PbSiO₃ in R3̄, No. 148, neutral Si monovacancy, silicon chemical potential at its upper limit by ML-r2SCAN => formation enthalpy 12.5 eV